Values estimated by a neural network for known or invented materials

At the ML-r2SCAN with HSE06's shift level, amorphous Hf12.6W11.1Al7.1O69.2 (remark: a learned potential made the glass; this method failed a lab check) shows an estimated Tauc-plot optical bandgap of 4.24 eV.